Estimates, from a fitted model

# ML-estimated volume modulus [gigapascals]; ML-estimated total thermal conductivity [W/(m K)]; ML-estimated average volume per atom [Å³]
V0.83Ti0.17O2 | 139 2.4 11.38
MoO | 228 28 11.21
Zn0.8Fe0.2Se | 60 3.8 22.7
EuPd2.55Pt0.45Si0.48 | 122 15 17.63
Cd2W | 112 19 19.05
TaSe1.4S0.6 | 48.0 7.2 21.2
Zr0.2Ta0.8C0.994 | 312 41 11.27
Mg0.4Cr2Mn0.6O4 | 198 6.9 10.59
SrZn(SiO3)2 | 99 2.9 11.88
ErAlS2 | 62 7.0 21.1
KInBi6Te2O15 | 54 0.9 16.44
Sn1.7Ni4Ba0.42Sb10.3 | 80 12 23.1
SmTeHO4 | 60 1.3 13.72
YRu2P2 | 141 21 15.38
Sr2SnSe3 | 42.6 0.9 29.3
In3P0.25S0.75 | 44.1 4.7 25.5